ML estimates for materials that may not exist (not first-principles results):

ML-r2SCAN+rVV10 predicts that melt-quenched amorphous La2O3-TiO2-ZrO2-Sc2O3 (24.8 mol% La2O3, 22.8 mol% ZrO2 and 9.4 mol% Sc2O3, balance TiO2) (remark: a learned potential made the glass) has a density of 5.20 g/cm³.

ML-r2SCAN+rVV10 gives melt-quenched amorphous Nb2O5-PbO-Bi2O3 (31.4 mol% Nb2O5 and 11.4 mol% Bi2O3, balance PbO) (remark: a learned potential made the glass) a density of 6.70 g/cm³.

ML-r2SCAN+rVV10 gives amorphous Si94W6 oxide (remark: a learned potential made the glass) a density of 2.51 g/cm³.

ML-r2SCAN+rVV10 gives melt-quenched amorphous Al0.55Zr0.27Hf0.14Y0.04OxNy (N/(N+O) = 0.26) (remark: a learned potential made the glass) a density of 5.08 g/cm³.

ML-r2SCAN meta-GGA predicts that a-Fe77B17Hf6 (remark: a learned potential made the glass) has a density of 8.17 g/cm³.

ML-r2SCAN+rVV10 gives amorphous Hf75La25 oxynitride with 13% N (remark: a learned potential made the glass) a density of 8.66 g/cm³.

ML-r2SCAN+rVV10 gives melt-quenched amorphous Te80S12Al5Ag3 (remark: a learned potential made the glass) a density of 5.45 g/cm³.

ML-r2SCAN+rVV10 gives melt-quenched amorphous Al2O3-doped ZrO2 (12.4 mol% Al2O3) (remark: a learned potential made the glass) a density of 5.11 g/cm³.

ML-r2SCAN+rVV10 gives amorphous Al51Zn33B16 oxynitride with 7% N (remark: a learned potential made the glass) a density of 3.63 g/cm³.

ML-r2SCAN+rVV10 predicts that melt-quenched amorphous Zr0.53Hf0.25La0.22OxNy (N/(N+O) = 0.45) (remark: a learned potential made the glass) has a density of 6.73 g/cm³.

ML-r2SCAN+rVV10 gives amorphous Si80Y20 oxide (remark: a learned potential made the glass) a density of 2.85 g/cm³.

ML-r2SCAN+rVV10 gives amorphous Se79Si13W8 oxide (remark: a learned potential made the glass) a density of 4.21 g/cm³.

ML-r2SCAN+rVV10 predicts that melt-quenched amorphous HfO2-WO3-In2O3 (25.1 mol% WO3 and 9.3 mol% In2O3, balance HfO2) (remark: a learned potential made the glass) has a density of 8.02 g/cm³.

ML-r2SCAN+rVV10 predicts that melt-quenched amorphous Se53Ge37S10 (remark: a learned potential made the glass) has a density of 4.11 g/cm³.

ML-r2SCAN+rVV10 gives amorphous Fe55Zr29La9Si7 oxide (remark: a learned potential made the glass) a density of 5.21 g/cm³.

ML-r2SCAN+rVV10 predicts that melt-quenched amorphous Ge0.62Sn0.38O2 (remark: a learned potential made the glass) has a density of 4.90 g/cm³.

ML-r2SCAN+rVV10 predicts that amorphous Ge46Sb5Te49 (remark: a learned potential made the glass) has a density of 5.57 g/cm³.

ML-r2SCAN+rVV10 predicts that melt-quenched amorphous SiO2-Ta2O5-ZnO (18.3 mol% ZnO and 14.3 mol% Ta2O5, balance SiO2) (remark: a learned potential made the glass) has a density of 4.07 g/cm³.

ML-r2SCAN+rVV10 gives melt-quenched amorphous Se42Ge32S26 (remark: a learned potential made the glass) a density of 3.59 g/cm³.

ML-r2SCAN+rVV10 gives melt-quenched amorphous Se56Te36Ge8 (remark: a learned potential made the glass) a density of 4.88 g/cm³.

ML-r2SCAN+rVV10 predicts that amorphous Ni59Pb29Hf12 oxide (remark: a learned potential made the glass) has a density of 7.61 g/cm³.

ML-r2SCAN+rVV10 predicts that melt-quenched amorphous Se45Te28P27 (remark: a learned potential made the glass) has a density of 4.38 g/cm³.

ML-r2SCAN+rVV10 gives amorphous Al62Hf22Si16 oxynitride with 23% N (remark: a learned potential made the glass) a density of 4.83 g/cm³.

ML-r2SCAN+rVV10 predicts that melt-quenched amorphous Al0.81Sn0.12Si0.07OxNy (N/(N+O) = 0.34) (remark: a learned potential made the glass) has a density of 3.70 g/cm³.